Approximate values from a learned model for known or invented materials (not calculations):

| Compound | Method | Remark | Result |
|---|---|---|---|
| amorphous As87Ti13 oxide | ML-r2SCAN | a learned potential made the glass | predicted electronic band gap taking tail states into account 3.1 eV |
| amorphous As30Ga25Ge10Te13S22 | ML-r2SCAN+D3 | a learned potential made the glass | predicted gap without tail states 1.5 eV |